# Values estimated by a neural network (not simulated directly)

Formula & Space group & Functional & Energy separation ΔE to the next valence band [eV] \\
\hline
CsNa$_2$ScH$_6$ (cesium sodium scandium hydride) & No. 146 & ML-r2SCAN & 0.057 \\
C$_8$H$_{16}$Cl$_4$S$_2$Te & No. 14 & ML-r²SCAN+rVV10 & 0.000 \\
ScGa$_2$N$_3$ (scandium gallium nitride) & No. 36 & ML-r2SCAN & 0.009 \\
NH$_4$HCr$_2$O$_7$ & No. 14 & ML-r²SCAN+rVV10 & 0.000 \\
Na3LaBr6 & R-3 & ML-r²SCAN+rVV10 & 0.000 \\
Sr2LuO3Cl & P4/nmm & ML-r2SCAN & 0.000 \\
K$_2$HfGe$_2$O$_7$ & No. 15 & ML-r2SCAN & 0.004 \\
AcFTe & No. 187 & ML-r²SCAN+rVV10 & 0.000 \\
C$_5$H$_7$ClN$_2$NiO$_4$ & No. 33 & ML-r²SCAN+rVV10 & 0.001 \\
AgIO2H2 & Cmcm & ML-r²SCAN+rVV10 & 0.092 \\
Mg$_2$ZnWN$_4$ (magnesium zinc tungsten nitride) & No. 31 & ML-r2SCAN & 0.011 \\
Ti3Ga3SbPt2O14 & P-43m & ML-r2SCAN & 0.000 \\
Hf2TiSe6 & C2/m & ML-r²SCAN+rVV10 & 0.003 \\
BaZnF$_4$ (barium zinc fluoride) & No. 14 & ML-r2SCAN & 0.000 \\
CaScCuOS2 & Cmcm & ML-r2SCAN & 0.017 \\
ZnTiCo$_2$Bi$_2$ intermetallic & No. 216 & ML-r2SCAN & 0.008 \\
C$_{17}$Li$_{17}$IO$_3$ & No. 2 & ML-r²SCAN+rVV10 & 0.036 \\
C$_{14}$H$_{18}$Cl$_2$N$_6$O$_6$Pd & No. 2 & ML-r²SCAN+rVV10 & 0.066 \\
Cs$_4$CO$_4$ & No. 14 & ML-r2SCAN & 0.000 \\
Ag$_2$HgGeSe$_2$S$_2$ & No. 5 & ML-r2SCAN & 0.026 \\
C$_6$Li$_{18}$Cl$_2$N$_2$O$_2$ & No. 2 & ML-r²SCAN+rVV10 & 0.050 \\
C$_{17}$H$_{10}$Br$_2$O$_4$S & No. 2 & ML-r²SCAN+rVV10 & 0.029 \\
Rb3Ca2PaSe6 & C2/m & ML-r²SCAN+rVV10 & 0.002 \\
AcH$_2$Br & No. 12 & ML-r²SCAN+rVV10 & 0.709 \\
C$_{24}$H$_{28}$Cl$_2$O$_6$ & No. 2 & ML-r²SCAN+rVV10 & 0.114 \\
aluminogermanate sodalite Na$_4$Al$_3$Ge$_3$O$_{12}$Br & - & ML-r2SCAN & 0.000 \\
CuOSiS4 & I-4 & ML-r2SCAN & 0.077 \\
Ba$_3$Fe$_2$S$_6$ (barium iron sulfide) & No. 166 & ML-r²SCAN+rVV10 & 0.027 \\
CaCuF4 & P21/c & ML-r2SCAN & 0.003 \\
ordered HgI$_{1.5}$Cl$_{0.5}$ & No. 8 & ML-r²SCAN+rVV10 & 0.024 \\
BePa$_2$O$_6$ (beryllium protactinium oxide) & No. 58 & ML-r2SCAN & 0.031 \\
AgTa(PO4)2 & C2/m & ML-r2SCAN & 0.122 \\